Estimates, from a fitted model

# ML-estimated volume per atom [Å³]; ML-estimated bulk modulus [gigapascals]
K2SiV4O13: 15.12 44.2
Sr₃Y₂In₆O₁₅: 13.46 144
Ni0.95Co0.05Sb2: 20.4 103
AgAlH₄: 11.59 24.3
Mo₀.₂₂Ta₀.₇₈Se₂: 21.4 50
Ca₀.₄Ni₀.₆C₂: 12.23 96
ErH₅C₆O₈: 10.17 25.6
Sb₂W₃O₁₃: 13.44 60
MnNiMo3N8: 12.04 124
GdFeTeO6: 12.50 146
AgBrDy₆H₆O₄: 13.86 87
NiMgCdGe: 16.29 88
Rb4Re6Te13: 31.6 27.4
ZrPHO3: 13.14 64
KRbHoF5: 18.64 33.2
Nb₃Br₇: 25.6 25.6
Zr₀.₉P₀.₁Te₃: 29.3 37.1
LaCoC₆N₆O₄: 17.21 30.9
AgFeH₆C₄O₂F₄: 11.19 20.3
K2BaTe2O8: 15.41 64
K2NaCoF6: 14.02 45.4
CuH₂₀Mo₂N₂O₁₄: 9.07 23.7
Ba2B5BrO9 (Pnn2): 13.46 59
Y₃Ge₂ClO₈: 14.23 121
Sr3Y2Fe2Se3O18: 13.57 96
TaH₈N₂F₇: 9.03 20.8
Eu2Ni: 30.2 25.8
VLi10Sm2Cl3O3: 15.24 43.7
MnCO₂: 11.81 74
Nb₃SnH: 15.13 173
CsGdBeO₃: 16.35 76
cubic MnGaNi₁.₈Pt₀.₂ (Fm-3m): 12.63 142